Estimated by a model fitted to DFT

## wurtzite AlN, single Li interstitial directly beside the O_i defect
surrogate HSE06 results
remark: shallow levels aren't counted
transition level above valence band (+1/-1): 2.58 eV

## alpha-quartz SiO$_{2}$, pair made of vanadium at an interstitial site and Zr incorporated on the Si sublattice
ML-HSE06 hybrid DFT results
remark: shallow levels aren't counted
transition level above valence band (+1/0): 5.28 eV

## baddeleyite-type HfO2, Nb on Hf's site next to interstitial Na
surrogate HSE06 results
remark: shallow levels aren't counted
ε(+2/+1) above the valence band maximum: 3.49 eV

## α-Al2O3, Se in place of one O atom beside a Mg atom occupying an Al site
ML-estimated HSE06 results
remark: shallow levels aren't counted
+4/+2 level relative to the VBM: 0.51 eV

## monoclinic ZrO2, complex of Be replacing a Zr atom and C at an O site
surrogate HSE06 results
energy gain upon Be_Zr(-2) + C_O(+4) → Be_Zr–C_O(+2): 4.52 eV

## HfZrO4 (Pc), complex of the W_Zr substitutional defect and substitutional Mg on the Hf site at nearest-neighbour separation, an ordered alloy
estimated HSE06 results
binding energy with the Fermi level at the host's own trapped hole's level: 0.12 eV

## 4H-SiC, Cl at a site normally held by C directly beside Al at a site normally held by C
ML-HSE06 results
binding energy (positive if they attract) (Al_C(-1) + Cl_C(+2) → Al_C–Cl_C(+1)): 1.16 eV

## diamond cubic Si (Fd-3m), Zn_Si-Fe_i complex
ML-estimated HSE06 results
remark: shallow levels aren't counted
transition level above valence band (0/-1): 0.63 eV